titanium disulfide/1L-SnSe; ML-r2SCAN+rVV10 with HSE06 band edges (remark: this method failed a lab check); n-type Schottky barrier: 1.56 eV
monolayer WSi2N4 on Ru(0001); ML-r2SCAN+rVV10 with HSE06 band edges (remark: this method failed a lab check); n-type Schottky barrier: 0.99 eV
monolayer ZrS3 on Sb(01-12); ML-r2SCAN+rVV10 with HSE06 band edges (remark: this method failed a lab check); n-type Schottky barrier: 0.12 eV
monolayer HfSe2 on IrTe2; ML-r2SCAN+rVV10 with HSE06 band edges (remark: this method failed a lab check); n-type Schottky barrier: 0.30 eV
indium(001)/1L-SnS; ML-r2SCAN+rVV10 with HSE06 band edges (remark: this method failed a lab check); n-type Schottky barrier: 0.81 eV
monolayer PdSe2 on PdTe2; ML-r2SCAN+rVV10 with HSE06 band edges (remark: this method failed a lab check); n-type Schottky barrier: 1.00 eV
titanium(0001)/1L-GeSe; ML-r2SCAN+rVV10 with HSE06 band edges (remark: this method failed a lab check); n-type Schottky barrier: 1.15 eV
niobium disulfide/1L-WSi2N4; ML-r2SCAN+rVV10 with HSE06 band edges (remark: this method failed a lab check); n-type Schottky barrier: 2.39 eV
tungsten disilicide (110)/1L-BiOI; ML-r2SCAN+rVV10 with HSE06 band edges (remark: this method failed a lab check); n-type Schottky barrier: -0.58 eV
rhodium(111)/1L-HfS2; ML-r2SCAN+rVV10 with HSE06 band edges (remark: this method failed a lab check); n-type Schottky barrier: 0.55 eV
arsenic(0001)/1L-MoS2; ML-r2SCAN+rVV10 with HSE06 band edges (remark: this method failed a lab check); n-type Schottky barrier: 0.28 eV
cobalt disilicide (110)/1L-WSSe (Se side down); ML-r2SCAN+rVV10 with HSE06 band edges (remark: this method failed a lab check); n-type Schottky barrier: 1.10 eV
iridium ditelluride/1L-h-BN; ML-r2SCAN+rVV10 with HSE06 band edges (remark: this method failed a lab check); n-type Schottky barrier: 3.79 eV
hafnium ditelluride/1L-MoTe2; ML-r2SCAN+rVV10 with HSE06 band edges (remark: this method failed a lab check); n-type Schottky barrier: 1.10 eV
monolayer WSe2 on RhTe2; ML-r2SCAN+rVV10 with HSE06 band edges (remark: this method failed a lab check); n-type Schottky barrier: 1.26 eV
antimony(0001)/1L-α-In2Se3 (tetrahedral indium down); ML-r2SCAN+rVV10 with HSE06 band edges (remark: this method failed a lab check); n-type Schottky barrier: 0.42 eV
zinc(10-10)/1L-WSSe (Se side down); ML-r2SCAN+rVV10 with HSE06 band edges (remark: this method failed a lab check); n-type Schottky barrier: 1.03 eV
zirconium silicon selenide/1L-InSe; ML-r2SCAN+rVV10 with HSE06 band edges (remark: this method failed a lab check); n-type Schottky barrier: 0.83 eV
niobium disulfide/1L-MoS2; ML-r2SCAN+rVV10 with HSE06 band edges (remark: this method failed a lab check); n-type Schottky barrier: 1.74 eV
monolayer ZrS3 on Mg(10-10); ML-r2SCAN+rVV10 with HSE06 band edges (remark: this method failed a lab check); n-type Schottky barrier: 0.05 eV
zirconium ditelluride/1L-PtTe2; ML-r2SCAN+rVV10 with HSE06 band edges (remark: this method failed a lab check); n-type Schottky barrier: 0.88 eV
yttrium(0001)/1L-BiOI; ML-r2SCAN+rVV10 with HSE06 band edges (remark: this method failed a lab check); n-type Schottky barrier: -0.76 eV
ruthenium aluminide (110)/1L-MoS2; ML-r2SCAN+rVV10 with HSE06 band edges (remark: this method failed a lab check); n-type Schottky barrier: 0.79 eV
monolayer PdSe2 on Td-WTe2; ML-r2SCAN+rVV10 with HSE06 band edges (remark: this method failed a lab check); n-type Schottky barrier: 1.09 eV
tantalum(111)/1L-ZrSe2; ML-r2SCAN+rVV10 with HSE06 band edges (remark: this method failed a lab check); n-type Schottky barrier: 0.41 eV
ruthenium(0001)/1L-α-In2Se3 (tetrahedral indium down); ML-r2SCAN+rVV10 with HSE06 band edges (remark: this method failed a lab check); n-type Schottky barrier: 0.15 eV
antimony(0001)/1L-MoSSe (S side down); ML-r2SCAN+rVV10 with HSE06 band edges (remark: this method failed a lab check); n-type Schottky barrier: 0.13 eV
molybdenum disilicide (110)/1L-Bi2Se3; ML-r2SCAN+rVV10 with HSE06 band edges (remark: this method failed a lab check); n-type Schottky barrier: -0.78 eV
monolayer PtTe2 on CoSi2(110); ML-r2SCAN+rVV10 with HSE06 band edges (remark: this method failed a lab check); n-type Schottky barrier: 0.89 eV
iron(110)/1L-Bi2Se3; ML-r2SCAN+rVV10 with HSE06 band edges (remark: this method failed a lab check); n-type Schottky barrier: -0.59 eV
zirconium ditelluride/1L-GaTe; ML-r2SCAN+rVV10 with HSE06 band edges (remark: this method failed a lab check); n-type Schottky barrier: 1.38 eV
monolayer phosphorene on graphite; ML-r2SCAN+rVV10 with HSE06 band edges (remark: this method failed a lab check); n-type Schottky barrier: 0.74 eV